* NiAl3Ge3 (nickel aluminum germanide) (P3m1), (0001) surface plane: ML-RPBE ΔE_CO* (RPBE) -0.41 eV
* LuFe10Ge2 (lutetium iron germanide) (Immm), (103) surface plane: ML-r²SCAN ΔE_H2O* (r2SCAN) -0.87 eV
* NiCu intermetallic (Pnma), (210) surface plane: an ML model of the study of adsorption in HSE06+D4 (starting from r²SCAN's structures) adsorption energy ΔE_S calculated with HSE06+D4 -2.00 eV
* RbLi8Au4 intermetallic (I4/mmm), (105) surface plane: ML-r²SCAN ΔE_CO* (r2SCAN) -0.90 eV
* MgAg4Sb (magnesium silver antimonide) (C2/m), (20-1) surface plane: ML-r²SCAN E_ads(Cl) from r2SCAN -1.35 eV
* AuF8 (gold fluoride) (I4/mmm), (001) surface plane: an ML model of the study of adsorption in HSE06+D4 (starting from r²SCAN+rVV10's structures) adsorption energy ΔE_O calculated with HSE06+D4 3.61 eV
* AgScSe2 (Cm), (20-1) surface: an ML model of the study of adsorption in HSE06 (starting from r²SCAN's structures) Ead of H using HSE06 1.16 eV
* Ca6In2RuN (calcium indium ruthenium nitride) (Pm), (100) surface plane: ML-RPBE energy of oxygen adsorption with the revised Perdew–Burke–Ernzerhof (RPBE) functional -1.96 eV